Properties predicted by machine learning for known or invented materials.

## amorphous As66Ge21Zn13 oxide
ML-r²SCAN results
remark: a learned potential made the glass
static dielectric constant: 8